Cu(110)/1L ZrS<sub>3</sub> junction
functional: ML-r2SCAN+rVV10 with HSE06 band edges
remark: this method failed a lab check
electron Schottky barrier: 0.2 eV

Y<sub>2</sub>ZnSe<sub>4</sub> (Pnma, #62)
functional: ML-r2SCAN+rVV10
predicted E<sub>gap</sub>: 2.2 eV

Ni3Sb on BAs(110)
functional: ML-r2SCAN with HSE06 band edges
remark: this method failed a lab check
electron Schottky barrier: 1.5 eV

Cd0.25Mg0.75S/In0.3125Al0.4375Ga0.25As0.625P0.375 on Zn0.6875Cd0.3125S(110)
functional: ML-HSE06 + SOC
remark: this method failed a lab check
barrier height for electrons going from the first layer to the second layer: 0.0 eV

CoAgBi<sub>2</sub>O<sub>5</sub> (R-3m, #166)
functional: ML-r2SCAN+U
remark: without LO-TO splitting
top zone-centre optical mode: 616 cm⁻¹

Ge(100) with a Ni<sub>3</sub>P(110) overlayer
functional: ML-r2SCAN+rVV10 with HSE06 band edges
remark: this method failed a lab check
electron Schottky barrier: 0.7 eV

AlP(100)/BaSnO<sub>3</sub>(110) interface, coincidence cell 2
functional: ML-r2SCAN+rVV10
remark: this method failed a lab check
ideal work of separation: 2.2 J m-2

InAlAs (In fraction 0.875)/AlAsSb (Sb fraction 0.5) interface, coherently strained to (001)-oriented InAs
functional: ML-HSE06 + SOC
remark: this method failed a lab check
barrier height for holes going from the first layer to the second layer: -0.1 eV

Ba<sub>2</sub>YAg<sub>5</sub>Se<sub>6</sub> (C2/m, #12)
functional: ML-HSE06
static k value: 15

Li<sub>4</sub>OAt<sub>2</sub> (I4/mmm, #139)
functional: ML-r2SCAN+rVV10
predicted E<sub>gap</sub>: 3.9 eV

InAlP (In fraction 0.75)/In<sub>0.5</sub>Al<sub>0.5</sub>As<sub>0.8125</sub>P<sub>0.1875</sub> interface, coherently strained to (110)-oriented In<sub>0.375</sub>Ga<sub>0.625</sub>As
functional: ML-HSE06 + SOC
remark: this method failed a lab check
barrier height for holes going from the first layer to the second layer: -0.3 eV

Sr<sub>3</sub>SiO<sub>5</sub>(100)/InGaN<sub>2</sub>(110) [wurtzite (10-10)] stack
functional: ML-r2SCAN+rVV10 with HSE06 band edges
barrier height for holes going from the film to the substrate: -0.5 eV

Al(100)/Er<sub>2</sub>O<sub>2</sub>Se(0001) interface
functional: ML-r2SCAN+rVV10
remark: this method failed a lab check
ideal work of separation: 0.9 J m-2

K2CuP (Cmcm)
functional: an ML model of an optimally tuned hybrid with spin-orbit coupling
predicted E<sub>gap</sub>: 2.2 eV

AlPd<sub>3</sub>O<sub>6</sub> (I4/mcm, #140)
functional: ML-r2SCAN+U
predicted E<sub>gap</sub>: 0.0 eV

B<sub>4</sub>COCl<sub>6</sub> (Pnma, #62), (011) surface, from the bulk band edges
functional: ML-r²SCAN
ionization potential (IP): 7.5 eV

La<sub>3</sub>CdInS<sub>7</sub> (P6<sub>3</sub>, #173), (10-10) surface
functional: an ML model of the study of adsorption in HSE06 (starting from r2SCAN's structures)
ΔE_H* (HSE06): 0.4 eV

Ca<sub>6</sub>CS<sub>2</sub> (P-3m1, #164)
functional: ML-HSE06
predicted E<sub>gap</sub>: 0.0 eV

MgSnP<sub>2</sub> (I-42d, #122), native P interstitial (P<sub>i</sub>)
functional: ML-HSE06
remark: further charges may be stable
(0/-) level relative to the valence band maximum: 1.4 eV

AuTaSe (Pnma, #62), (011) surface
functional: an ML model of the study of adsorption in HSE06 (starting from r2SCAN+rVV10's structures)
ΔE_S* (HSE06): -1.4 eV

SrMgO<sub>2</sub> (P3<sub>1</sub>21, #152), (01-12) surface
functional: an ML model of the study of adsorption in HSE06+D4 (starting from r2SCAN's structures)
adsorption energy ΔE_F calculated with HSE06+D4: -1.1 eV

PaIr<sub>3</sub>(100)/TiH<sub>2</sub>(101) interface
functional: ML-r2SCAN+rVV10
remark: this method failed a lab check
ideal work of separation: 4.4 J m-2

Zn<sub>3</sub>TeS<sub>2</sub> (Cc, #9), Li dopant on a Zn site (LiZn)
functional: ML-r2SCAN with HSE06 band edges
remark: further charges may be stable
(0/-) level relative to the valence band maximum: 0.2 eV

Tl2Ca2O5 (C2/m), neutral O vacancy, O-rich
functional: ML-r²SCAN
ΔE<sub>f</sub>: 1.8 eV